{"compound": "tetragonal Sn(101) grown on tetragonal Hf2Ge(211)", "method": "ML-r²SCAN+rVV10", "remark": "this method failed a lab check", "W_sep [J/m^2]": 2.24}
{"compound": "cubic CaS(100) grown on ReO3-type UO3(100)", "method": "ML-r²SCAN+rVV10", "remark": "this method failed a lab check", "W_sep [J/m^2]": 0.80}
{"compound": "trigonal TiTe2(0001) grown on tetragonal SnO(001)", "method": "ML-r²SCAN+rVV10", "remark": "this method failed a lab check", "W_sep [J/m^2]": 0.32}
{"compound": "Fm-3m CdO(100) on Pm-3m BaSnO3(100)", "method": "ML-r²SCAN+rVV10", "remark": "this method failed a lab check", "W_sep [J/m^2]": 1.82}